Output of a DFT surrogate for known or invented materials

- non-crystalline Sr₀.₅₅La₀.₄₅Ox: ML-r2SCAN+rVV10 (remark: a learned potential made the glass) formation energy -3.24 eV/atom
- a-Co–Si–B (61 at.% Co, 15 at.% Si and 24 at.% B): ML-DFT (r2SCAN) (remark: a learned potential made the glass) formation energy -0.09 eV/atom
- non-crystalline Sb–Se–S (40 at.% Sb, 31 at.% Se and 29 at.% S): ML-r2SCAN+rVV10 (remark: a learned potential made the glass) formation energy -0.20 eV/atom
- non-crystalline AlTiOx (Al:Ti = 81:19): ML-r2SCAN+rVV10 (remark: a learned potential made the glass) formation energy -3.25 eV/atom
- amorphous P58Zr25Ge13Si4 oxide: ML-r2SCAN+rVV10 (remark: a learned potential made the glass) formation energy -2.64 eV/atom
- non-crystalline Si₀.₇₁Al₀.₂₁Ge₀.₀₈Ox: ML-r2SCAN+rVV10 (remark: a learned potential made the glass) formation energy -2.88 eV/atom
- non-crystalline Si₀.₅₇Al₀.₂₆Ge₀.₁₇Ox: ML-r2SCAN+rVV10 (remark: a learned potential made the glass) formation energy -2.77 eV/atom
- non-crystalline Ge–As–Sb–Se (4 at.% Ge, 24 at.% As, 25 at.% Sb and 47 at.% Se): ML-r2SCAN+rVV10 (remark: a learned potential made the glass) formation energy -0.09 eV/atom
- non-crystalline tin indium gallium oxide (Sn₀.₄₉In₀.₂₇Ga₀.₂₄O₁.₇₄₅): ML-r2SCAN+rVV10 (remark: a learned potential made the glass) formation energy -1.81 eV/atom
- amorphous As29Ga28S43: ML-r2SCAN+rVV10 (remark: a learned potential made the glass) formation energy -0.40 eV/atom
- non-crystalline Nb₀.₅₆Hf₀.₄₄Ox: ML-r2SCAN+rVV10 (remark: a learned potential made the glass) formation energy -3.20 eV/atom
- a-Ti–Zr–Ta (78 at.% Ti, 12 at.% Zr and 10 at.% Ta): ML-DFT (r2SCAN) (remark: a learned potential made the glass) formation energy 0.14 eV/atom
- non-crystalline Si₀.₂₆₆C₀.₇₃₄:H (6 at.% H, 2.209 g/cc): ML-r2SCAN+rVV10 (remark: a learned potential made the glass) formation energy 0.48 eV/atom
- non-crystalline Sn₀.₅₅Ge₀.₃₁Ta₀.₁₄Ox: ML-r2SCAN+rVV10 (remark: a learned potential made the glass) formation energy -1.89 eV/atom
- non-crystalline Ga–Sb–Se (58 at.% Ga, 8 at.% Sb and 34 at.% Se): ML-r2SCAN+rVV10 (remark: a learned potential made the glass) formation energy -0.29 eV/atom
- non-crystalline Si₀.₄₈Al₀.₃₇Zr₀.₁₅Ox: ML-r2SCAN+rVV10 (remark: a learned potential made the glass) formation energy -3.12 eV/atom